Output of a DFT surrogate for known or invented materials (not simulated directly).

crystal; symmetry; method; electron effective mass [m0]
rhombohedral Sr4SnO6; R-3c; ML-r2SCAN; 0.41
monoclinic Na9Al6In5P6O36; C2/c; ML-r2SCAN; 0.51